Within ML-HSE06, Ge₁₄Si₁₂As₃₈Se₄S₃₂ glass (remark: a learned potential made the glass) is found to have an estimated gap without tail states of 2.14 eV.
Within ML-HSE06, Ge₁₀As₂₃Te₄₃Se₂₄ glass (remark: a learned potential made the glass) is found to have an estimated gap without tail states of 1.60 eV.
Within ML-HSE06, Ge₄₆Te₂₁S₃₃ glass (remark: a learned potential made the glass) is found to have an estimated gap without tail states of 1.69 eV.
Within ML-r2SCAN+D3, Ga₇Si₇S₈₆ glass (remark: a learned potential made the glass) is found to have an estimated gap without tail states of 2.10 eV.
Y₀.₆Ti₀.₄O₁.₂₁₅N₀.₃₂₃ glass was studied in ML-r2SCAN (remark: a learned potential made the glass), where its estimated band gap (tail states included) equals 2.76 eV.
Within ML-r2SCAN, amorphous Si83Y17 oxide (remark: a learned potential made the glass) is found to have an estimated band gap (tail states included) of 4.86 eV.
Within ML-r2SCAN+D3, As₃₂Se₄₀S₂₈ glass (remark: a learned potential made the glass) is found to have an estimated gap without tail states of 1.83 eV.
amorphous As67Al33 oxide was studied in ML-r2SCAN (remark: a learned potential made the glass), where its estimated band gap (tail states included) equals 3.51 eV.
Sc₀.₇₃Ta₀.₁₆Al₀.₁₁O₁.₁₈₇N₀.₃₁₅ glass was studied in ML-r2SCAN (remark: a learned potential made the glass), where its estimated band gap (tail states included) equals 3.09 eV.
Within ML-r2SCAN, Si₀.₈₅Sr₀.₀₈Sc₀.₀₇O₁.₅₁₅N₀.₂₄₇ glass (remark: a learned potential made the glass) is found to have an estimated band gap (tail states included) of 3.65 eV.
Within ML-r2SCAN, amorphous As57Al43 oxynitride with 7% N (remark: a learned potential made the glass) is found to have an estimated band gap (tail states included) of 3.16 eV.
Si₀.₄₆Al₀.₄₄Ti₀.₁O₁.₀₈₃N₀.₄₆₄ glass was studied in ML-HSE06 (remark: a learned potential made the glass), where its estimated band gap (tail states included) equals 3.30 eV.